ML estimates for possibly hypothetical materials:

Calculations on melt-quenched amorphous Se40Ge31Lu29 with ML-r2SCAN with HSE06's shift (remark: a learned potential made the glass; this method failed a lab check) yield an estimated Tauc gap energy ET of 1.59 eV.